Surrogate-model predictions

Calculations on a P_{O}-P_{O} pair in low quartz (silica) with ML-predicted HSE06 yield a binding energy Eb for (P_{O}-P_{O})••• from P_{O}• + P_{O}•• (positive means attraction) of 1.89 eV.

Calculations on Ge migration by the interstitial mechanism in Sc2O3 [Ia-3] (bixbyite, charge +4) with surrogate HSE06 yield a migration barrier of 2.05 eV.

With ML-estimated HSE06, we obtain for a Hf_{Zr}-Cuᵢ pair in monoclinic zirconia a binding energy Eb for (Hf_{Zr}-Cuᵢ)•• from Hf_{Zr}× + Cuᵢ•• (positive means attraction) of 0 eV.

Calculations on an As_{Ga}-Fe_{Ga} pair in gallium nitride (GaN) with surrogate HSE06 yield a binding energy Eb for (As_{Ga}-Fe_{Ga})•• from As_{Ga}•• + Fe_{Ga}× (positive means attraction) of 0.05 eV.

With ML-estimated HSE06, we obtain for a Feᵢ-Liᵢ pair in silicon (Si) (remark: shallow levels aren't counted) a double donor level (+2/+1) above Ev of 0.31 eV.

With ML-HSE06, we obtain for C on O's site next to Re on Hf's site in monoclinic HfO2 [P21/c] a binding energy Eb for (C_{O}-Re_{Hf})•••••••• from C_{O}•••••• + Re_{Hf}•• (positive means attraction) of -2.4 eV.

Calculations on a Zr_{Ge}-Coᵢ pair in α-quartz germanium dioxide with ML-estimated HSE06 (remark: shallow levels aren't counted) yield a transition level (+1/-1) above Ev of 4.93 eV.

With ML-estimated HSE06, we obtain for a Cl_{Si}-O_{C} pair in 4H-silicon carbide [#186] a binding energy Eb for (Cl_{Si}-O_{C})• from Cl_{Si}× + O_{C}• (positive means attraction) of 3.3 eV.

Calculations on a complex of C replacing O and interstitial vanadium in θ-alumina [#12] with estimated HSE06 (remark: shallow levels aren't counted) yield a transition level (+4/+2) above Ev of 1.23 eV.

With ML-HSE06, we obtain for Na on Ga's site next to Si on As's site in zinc-blende GaAs [F-43m] a binding energy Eb for (Na_{Ga}-Si_{As})′′ from Na_{Ga}′ + Si_{As}′ (positive means attraction) of -0.15 eV.

Calculations on a P_{Se}-Si_{W} pair in 2H-tungsten diselenide with estimated HSE06 (remark: shallow levels aren't counted) yield a triple acceptor level (-2/-3) above Ev of 1.37 eV.

With ML-estimated HSE06, we obtain for a F_{P}-Si_{In} pair in indium phosphide (InP) a binding energy Eb for (F_{P}-Si_{In})••• from F_{P}•• + Si_{In}• (positive means attraction) of -0.17 eV.

Calculations on Se migration by the interstitial mechanism in WS2 [P63/mmc] (bulk 2H, charge 0) with ML-r2SCAN yield a migration barrier of 0.97 eV.

With ML-estimated HSE06, we obtain for a K_{Ga}-Liᵢ pair in β-gallium oxide [#12] a binding energy Eb for (K_{Ga}-Liᵢ)• from K_{Ga}× + Liᵢ• (positive means attraction) of 0.6 eV.

Calculations on Sb diffusing interstitially in zinc selenide (ZnSe) (q = +3) with ML-predicted r2SCAN yield a migration barrier of 1.34 eV.

With surrogate HSE06, we obtain for a Ti_{Zn}-Y_{Zn} pair in zinc telluride (ZnTe) a binding energy Eb for (Ti_{Zn}-Y_{Zn})• from Ti_{Zn}× + Y_{Zn}• (positive means attraction) of 0.19 eV.

Calculations on vanadium diffusing interstitially in zircon-type ZrSiO₄ (q = 0) with ML-predicted r2SCAN yield a migration barrier of 0.75 eV.

With ML-estimated HSE06, we obtain for a Sr_{Si}-Cᵢ pair in β-silicon nitride a binding energy Eb for Fermi energy at the conduction band edge (positive means attraction) of -1.21 eV.

Calculations on Fe on Al's site next to K on Al's site in wurtzite AlN [P63mc] with surrogate HSE06 yield a binding energy Eb for Fermi energy at the valence band edge (positive means attraction) of -0.01 eV.

Calculations on a Fe_{Zn}-Feᵢ pair in zinc oxide (ZnO) with ML-estimated HSE06 (remark: shallow levels aren't counted) yield a double donor level (+2/+1) above Ev of 1.41 eV.